Estimates, from a fitted model

Columns: ML-estimated mean atomic volume [Å³]; ML-estimated thermal conductivity [W m⁻¹ K⁻¹]; ML-estimated shear modulus [GPa]
cobalt tribromide = 26.4, 1.28, 9
TlSmS2 = 26.7, 1.20, 25
TlSr2ClP2 = 27.5, 1.05, 22
cerium samarium oxide (Ce0.92Sm0.08O1.9) = 13.48, 8.4, 80
Li14Y3Co9H12Os2 = 11.26, 7.7, 34
SnBr4O12 = 15.64, 1.80, 15
LiMo2K3CO13 = 15.11, 1.19, 14
NH10PbSi3O3F3 = 11.47, 1.05, 9
Si2Mo2Ni = 13.23, 14.6, 120
Hg2FeSbCl4 = 26.6, 0.57, 10
YBaRbSi2O7 = 15.45, 1.53, 39
LiCSeO3F3 [P21/c] = 13.19, 1.19, 10
SbTeS2F6 = 19.40, 0.86, 8
cesium samarium mercury sulfide (CsSmHgS3) [Cmcm] = 28.4, 0.72, 17
SrTeF6 = 14.87, 0.86, 18
RbEuNaSbO5 = 15.41, 2.87, 37
Ca2Li2Ge2O7 [P6122] = 12.59, 2.98, 40
B3Te12Br7 = 31.4, 0.96, 7.7
scandium potassium boride (Sc3KB) [Pm-3m] = 27.3, 12.2, 21
AgSrAsO4 = 14.62, 1.57, 29
Ba2NiGe2O7 = 16.06, 2.62, 37
rubidium dysprosium sulfide (RbDy5S8) = 25.1, 1.45, 30
Ge2N3H = 11.26, 21.8, 75
tantalum chloride (Ta3Cl7) = 22.5, 2.86, 18
Sb3Ni4 = 16.14, 21.3, 50
NaTi6Cl6 = 20.3, 1.44, 20
intermetallic SmLuSn = 27.8, 6.8, 40
InH10P3O14 [P21/c] = 9.85, 1.60, 18
MnFe4Sb12 = 21.5, 1.99, 53
ReHN4O4 = 13.86, 1.85, 7.6
H2MnSiO4 = 10.11, 2.75, 36
Sr2SbBrO3 = 20.6, 1.48, 20